Formula & Space group & Case & Theory & Remark & Result \\
\hline
EuCa$_2$P$_2$ & P$\bar{3}$m1 & (01$\bar{1}$3) slab & ML-r2SCAN+rVV10 & - & specific surface energy 0.74 J/m² \\
Pt$_2$TcO$_6$ & P-31m & (11-21) facet & ML-r²SCAN & - & specific surface energy 1.50 J/m² \\
Cu(001) on KBr(110) (rock salt structure) & - & - & ML-r2SCAN+rVV10 with HSE06 band edges & - & Schottky barrier Φ$_n$ 2.07 eV \\
P6$_3$mc CdSe(0001)A with a R-3m PdCoO$_2$(0001) overlayer & - & - & ML-r2SCAN+rVV10 with HSE06 band edges & this method failed a lab check & Schottky barrier Φ$_n$ -0.03 eV \\
Sr$_3$O(OH)$_4$ & P-3m1 & - & ML-r²SCAN & - & r2SCAN-calculated ε$_{inf}$ 2.76 \\
CdBe$_4$Se$_5$ & P1 & temperature: 300 & ML-r2SCAN+rVV10 & - & isotope-pure κ$_{ph}$ at T = 300 K, averaged over directions (BTE, r2SCAN) 11.7 W/(m·K) \\
3C-SiC/a-Si$_{0.6}$Tm$_{0.4}$O$_{1.8}$ interface & - & - & ML-r2SCAN with hybrid band edges & a learned potential made the glass; this method failed a lab check; 4f levels left out & conduction-edge offset (Si$_{0.6}$Tm$_{0.4}$O$_{1.8}$ minus 3C-SiC) 3.21 eV \\
Ti2Mn3Ru & I-43m & - & ML-r²SCAN & - & bulk resistivity at room temperature 117 uOhm cm \\
PdTi on amorphous SiO2 & - & - & ML-r²SCAN & a learned potential made the glass & work of separation with slabs frozen at the interface geometry 1.71 J/m² \\
Sc$_2$NiSn$_2$ & C2/m & - & ML-r²SCAN & - & bare plasma frequency ω$_{pl}$ 2.67 eV \\
C$_{10}$H$_8$CaN$_6$O$_4$S$_2$ & P-1 & - & ML-r2SCAN+rVV10 and HSE06 & - & clamped-ion dielectric permittivity ε(∞) 3.03 \\
N$_3$Se$_3$F$_3$ & R-3 & - & ML-r²SCAN & - & r2SCAN-calculated ε$_{inf}$ 3.05 \\